{"compound": "Ca9ZnHg2Se12", "space_group": "Pmn21", "method": "ML-r2SCAN and r2SCAN+rVV10", "optical reflectivity at photon energies below Eg": 0.18}
{"compound": "ScCoO3", "space_group": "Pnma", "method": "ML-HSE06", "optical reflectivity at photon energies below Eg": 0.17}
{"compound": "Mn3Ga2As2O11", "space_group": "Pm", "method": "ML-r2SCAN+U and HSE06", "optical reflectivity at photon energies below Eg": 0.09}
{"compound": "La2Ta3In2N3O9", "space_group": "P21/c", "method": "ML-r2SCAN", "optical reflectivity at photon energies below Eg": 0.17}
{"compound": "Ba6Zr5O15", "space_group": "R32", "method": "ML-HSE06", "optical reflectivity at photon energies below Eg": 0.15}
{"compound": "Mg2NbF6", "space_group": "P-31m", "method": "ML-r2SCAN and HSE06", "optical reflectivity at photon energies below Eg": 0.038}
{"compound": "Sr2VRhO6", "space_group": "C2/m", "method": "ML-r2SCAN+U and HSE06", "optical reflectivity at photon energies below Eg": 0.23}
{"compound": "Ca4SeS3", "space_group": "P2/c", "method": "ML-r2SCAN and r2SCAN+rVV10", "optical reflectivity at photon energies below Eg": 0.14}